About these data: all values are estimated by a machine-learned model of the named method and are neither calculated nor measured. Some random noise has been added.

Result for Ir (111) deposited over boron at a coverage of 3/4 ML on O-terminated delafossite-structured PtCoO₂ (0001) (remark: this method has passed no lab check, and failed one on pairs that react), ML-estimated r²SCAN+rVV10 level, relaxed work of separation (impurity left on the energetically preferred surface): 4.51 J/m2.
Applied to the Ga_Si–Sr_Si complex in 3C-silicon carbide (F-43m), ML-estimated HSE06 gives the binding energy of the complex (energy released on pairing) for neutral pair from neutral constituents as 0.1 eV.
The predicted interfacial work of separation for ZrO₂ (001) (tetragonal zirconia type) coated with CuAu (101), with 1.2e15 hydrogen atoms per square centimetre at the boundary (remark: not checked against measurements), using ML-estimated r²SCAN, is 0.24 J/m2.
In the case of the carbon interstitial at the Ge (100) face beneath a layer of CoSi₂ (remark: an idealized interface), the interfacial segregation energy (energy at the preferred interface site, taking the semiconductor interior as zero) from ML-estimated r²SCAN is -3.8 eV.
Method: ML-estimated HSE06; property: binding energy E_b (> 0 is attractive) for neutral pair from neutral constituents; structure: a complex of an interstitial nitrogen atom and substitutional oxygen on the phosphorus site in zinc-blende InP (F-43m); value: about 1.5 eV.
With ML-estimated HSE06, the association energy (neutral defects, positive = bound) for Re_Si-Auᵢ in diamond cubic Si (Fd-3m) is 1.2 eV.
Property: dopant segregation energy; system: interstitial nickel at the interface of Al₂Mg₂O₅ on Si (100) (remark: an idealized interface; a learned potential made the glass); ML-estimated r²SCAN value: -0.7 eV.
This section concerns a single copper adatom paired with scandium at a site normally held by Mo at nearest-neighbour distance in 1L-MoS₂, whose neutral complex binding energy in ML-estimated HSE06 is 2.0 eV.
If ML-estimated HSE06 is used for 1L-MoS₂ containing an extra manganese atom on the monolayer and gold substituting for Mo as nearest neighbours, the resulting pair stabilization energy (energy saved by combining two neutral defects into a neutral complex) is 4.56 eV.
Evaluating the work of separation (relaxed, with the impurity staying on whichever surface gives the lower energy) for a layer of CuPd (110) on a substrate of delafossite-structured PtCoO₂ (011̄2) with sulfur impurities at 7.7e14 cm⁻² sandwiched between them (remark: not checked against measurements) with ML-estimated r²SCAN gives about 0.76 J/m2.
Going by ML-estimated r²SCAN, the interface segregation energy (referenced to the dopant inside the semiconductor, negative if the best interface site attracts it) for beryllium at a site normally held by Ge placed at the RhSi-on-Ge (110) interface (remark: an idealized interface) should be -1.2 eV.
For Br on Si's site next to Na on Si's site in diamond cubic Si (Fd-3m), the association energy (energy released on pairing) for neutral pair from neutral constituents expected from ML-estimated HSE06 is about 3.4 eV.
The ML-estimated HSE06 value of the binding energy (positive if they attract) (between neutral defects) for the C$_{\mathrm{Ge}}$–In$_{\mathrm{Si}}$ pair in zinc-blende Si$_{0.5}$Ge$_{0.5}$ (No. 216, an ordered alloy) is about 0.7 eV.
For the sequential binding energy (energy with which the preformed neutral cluster holds one further neutral interstitial) for the defect in diamond-cubic germanium (Fd-3m) made by adding the sulfur interstitial to a vacancy decorated with four Ga on adjacent substitutional sites, the ML-estimated HSE06 value is 5.7 eV.
